Crystal & Space group & System & Functional & Remark & Charge-state transition level (+/0) referenced to the VBM [eV] \\
\hline
cubic SrSe & Fm$\bar{3}$m, cubic & H in an interstitial position ($\mathrm{H_{i}}$) & ML-hybrid DFT (HSE06) & further charges may be stable & 1.78 \\
hexagonal La$_3$AgSiS$_7$ & P6$_3$, hexagonal & Ca on the La site ($\mathrm{Ca_{La}}$) & ML-r2SCAN with HSE06 band edges & further charges may be stable & 0.31 \\
monoclinic Ca$_4$Nb$_2$O$_9$ & P2$_1$/c, monoclinic & Zn on the O site ($\mathrm{Zn_{O}}$) & ML-hybrid DFT (HSE06) & further charges may be stable & 4.15 \\
tetragonal CaV$_2$O$_4$ & I4$_1$/a, tetragonal & O interstitial ($\mathrm{O_{i}}$) & ML-r2SCAN with HSE06 band edges & further charges may be stable & 0.54 \\
orthorhombic Sr(BrO$_3$)$_2$ & Fdd2, orthorhombic & O vacancy ($\mathrm{V_{O}}$) & ML-DD-RSH-CAM & further charges may be stable & 3.22 \\
rhombohedral CdIn$_4$P$_4$Se & R3m, rhombohedral & Zr on the In site ($\mathrm{Zr_{In}}$) & ML-DD-RSH-CAM & further charges may be stable & 1.35 \\
Rb4SnO4 & P-1 & interstitial O & ML-hybrid DFT (HSE06) & further charges may be stable & 0.51 \\
Li2SrSiTe4 & No. 121 & V(Te) & ML-r2SCAN with HSE06 band edges & further charges may be stable & 0.50 \\
Gd2O3 & Ia-3 & O vacancy & ML-DD-RSH-CAM & further charges may be stable & 5.03 \\
orthorhombic Sr$_3$HfO$_5$ & Pmm2, orthorhombic & Hf vacancy ($\mathrm{V_{Hf}}$) & ML-hybrid DFT (HSE06) & further charges may be stable & 0.84 \\
tetragonal CdSiP$_2$ & I$\bar{4}$2d, tetragonal & Si on the Cd site ($\mathrm{Si_{Cd}}$) & ML-DD-RSH-CAM & further charges may be stable & 1.45 \\
orthorhombic CuMgVO$_4$ & Cmcm, orthorhombic & Si on the Mg site ($\mathrm{Si_{Mg}}$) & ML-DD-RSH-CAM & further charges may be stable & 2.33 \\
monoclinic Sr$_2$GaGeN & P2$_1$/m, monoclinic & Cr on the Ga site ($\mathrm{Cr_{Ga}}$) & ML-r2SCAN with HSE06 band edges & further charges may be stable & 0.08 \\
LaCuO2 & R-3m & Ga on Cu's site & ML-r2SCAN with HSE06 band edges & further charges may be stable & 1.74 \\
cubic Li$_2$MgSn$_2$S$_5$ & F23, cubic & Al on the Mg site ($\mathrm{Al_{Mg}}$) & ML-hybrid DFT (HSE06) & further charges may be stable & 1.62 \\
tetragonal Zn$_6$Cd$_4$Si$_{10}$Sb$_5$P$_{15}$ & P4/m, tetragonal & P vacancy ($\mathrm{V_{P}}$) & ML-r2SCAN with HSE06 band edges & further charges may be stable & 0.52 \\
SnS2 & R-3m & Sb on Sn's site & ML-r2SCAN+rVV10 with HSE06 band edges & further charges may be stable & 1.45 \\
trigonal SrMg$_2$Sb$_2$ & P$\bar{3}$m1, trigonal & Er on the Sr site ($\mathrm{Er_{Sr}}$) & ML-r2SCAN+rVV10 with HSE06 band edges & further charges may be stable; 4f levels left out & 1.45 \\
monoclinic SmAcBe$_2$O$_5$ & C2, monoclinic & O on the Ac site ($\mathrm{O_{Ac}}$) & ML-r2SCAN with HSE06 band edges & further charges may be stable; 4f levels left out & 0.85 \\
orthorhombic Y$_2$Mo$_3$O$_{12}$ & Pbcn, orthorhombic & O interstitial ($\mathrm{O_{i}}$) & ML-r2SCAN with HSE06 band edges & further charges may be stable & 1.19 \\
tetragonal Na$_2$MgO$_4$ & I4$_1$/a, tetragonal & Na vacancy ($\mathrm{V_{Na}}$) & ML-r2SCAN with HSE06 band edges & further charges may be stable & 0.73 \\
orthorhombic MgZrO$_3$ & Pnma, orthorhombic & Zr vacancy ($\mathrm{V_{Zr}}$) & ML-r2SCAN with HSE06 band edges & further charges may be stable & 1.33 \\
triclinic Ag$_4$B$_9$Se$_9$ & P$\bar{1}$, triclinic & Se on the Ag site ($\mathrm{Se_{Ag}}$) & ML-r2SCAN with HSE06 band edges & further charges may be stable & 0.58 \\
tetragonal Tl$_{15}$In$_5$As$_{12}$P$_8$ & P$\bar{4}$b2, tetragonal & As vacancy ($\mathrm{V_{As}}$) & ML-r2SCAN with HSE06 band edges & further charges may be stable & 0.19 \\